Rough figures, taken from calculations and perturbed at random

{"compound": "monoclinic hafnia", "space_group": "P2₁/c, monoclinic", "system": "Mg_Hf-La_Hf", "method": "approximate DFT-HSE06", "complex binding energy (energy released on pairing) for La_Hf⁻ + Mg_Hf²⁻ -> (La_Hf–Mg_Hf)³⁻ [eV]": 0}